crystal, space group, case, functional, ionization potential [eV]
Bi4Sb2S9, C2/c, "(11-2) surface, from the bulk band edges", ML-r2SCAN+rVV10, 5.36
MgWO4, P2/c, "(001) surface, from the bulk band edges", ML-DFT-r2SCAN, 8.07
monoclinic La₂CuScO₆, "P2₁/c, monoclinic", "(10-1) face, from the bulk band edges", ML-DFT-HSE06, 6.77
BaPbV2O7, P21, "(10-1) surface, from the bulk band edges", ML-DFT-r2SCAN, 6.96
S12H8FeN10, C2/m, "(001) surface, from the bulk band edges", ML-DFT-HSE06, 5.21
orthorhombic BaMgPt₂O₆, "C222₁, orthorhombic", "(011) face, from the bulk band edges", ML-DFT-HSE06, 6.18
tetragonal Sr₅As₂O₂, "P4/mmm, tetragonal", "(101) face, from the bulk band edges", ML-r2SCAN+rVV10, 2.63
BaSr3O4, Cmmm, "(201) surface, from the bulk band edges", ML-DFT-r2SCAN, 3.64
monoclinic AgCuAl₂Te₄, "C2, monoclinic", "(131) face, from the bulk band edges", ML-DFT-r2SCAN, 5.07
NaGaSe2O8, C2/m, "(11-2) surface, from the bulk band edges", ML-DFT-HSE06, 9.38
CaAgP, P63/mmc, "(10-11) surface, from the bulk band edges", ML-r2SCAN+rVV10, 2.39
ZrNbWN5, P21, "(10-1) surface, from the bulk band edges", ML-DFT-HSE06, 6.16